Ho6Ir5 (I212121); ML-DFT (r2SCAN); E_form: -0.97 eV atom⁻¹
U₃Li₂As₄P₂O₂₁ (No. 164), (011̄2) slab, from the bulk band edges; ML-hybrid DFT (HSE06); ionization potential: 7.64 eV
Ni₅Ti₆Ge₂Sb₇ (No. 115); ML-DFT (r2SCAN); bulk modulus B: 124 GPa
Zr₇Sc₂N₁₀ (No. 25); ML-DFT (r2SCAN); estimated band gap E_g: 0.00 eV